Machine-learning estimates, not calculations

c-silicon, Be–Cr defect pair (Be_i–Cr_i) | surrogate HSE06 | binding energy (positive if they attract) (Fermi level at the conduction band's bottom): 0.85 eV